rhombohedral PdP₂S₆ (R3) by ML-r2SCAN meta-GGA => heat of formation -0.2 eV atom⁻¹
Sn(100) on BaWO4(001) (scheelite structure) by ML-r²SCAN+rVV10 (remark: this method failed a lab check) => reversible work per unit area to separate the interface into two free surfaces 0.4 J/m^2
Ba2Pd4Zn3Ga (P-4m2) by ML-r2SCAN meta-GGA => ω_p 4.0 eV
triclinic Cu₁₃O₇ (P1̄) by ML-r²SCAN+U => heat of formation -0.5 eV atom⁻¹